Estimates for ideal, clean interfaces

When PtSi (100) on InSe (0001) (P-6m2) is calculated with ML-estimated r2SCAN+rVV10 (remark: this method failed a lab check: work of separation), the work of separation (WoS) is 0.4 J m⁻².